ML-DFT (r2SCAN) gives Cl2 Ge1 S1 (space group Pnna) a cohesive energy of the solid of 3.15 eV/atom.
ML-DFT (r2SCAN) gives Ge1 Mg40 P32 Zn7 (space group Imm2) a cohesive energy of the solid of 3.11 eV/atom.
ML-DFT (r2SCAN) predicts that Ca4 Mg1 Sr5 Te10 (space group P-1) has a cohesive energy of the solid of 3.97 eV/atom.
ML-DFT (r2SCAN) gives As1 Cu1 O4 Tl2 (space group P2_1/c) a cohesive energy of the solid of 3.84 eV/atom.
ML-r²SCAN+rVV10 predicts that Al2 Mg3 Mn1 S1 Te6 (space group P4/nmm) has a cohesive energy of the solid of 3.49 eV/atom.
ML-DFT (r2SCAN) predicts that Ni2Rh3Ga4 (space group C2/m) has a cohesive energy of the solid of 4.63 eV/atom.
ML-DFT (r2SCAN) gives As12 Co1 Fe7 Li5 N5 (space group P4/n) a cohesive energy of the solid of 3.66 eV/atom.
ML-DFT (r2SCAN) gives CaAg3Si2 (space group C2/m) a cohesive energy of the solid of 3.54 eV/atom.
ML-r²SCAN+rVV10 gives CoAlSi2Te6 (space group R3) a cohesive energy of the solid of 3.55 eV/atom.
ML-DFT (r2SCAN) predicts that Ge6 Sc1 Sn6 (space group P6/mmm) has a cohesive energy of the solid of 3.58 eV/atom.
ML-DFT (r2SCAN) predicts that K2FeVO4 (space group C2/c) has a cohesive energy of the solid of 4.88 eV/atom.
ML-r²SCAN+rVV10 gives As1 Hf4 Sb1 Te4 (space group P6_3/mmc) a cohesive energy of the solid of 5.15 eV/atom.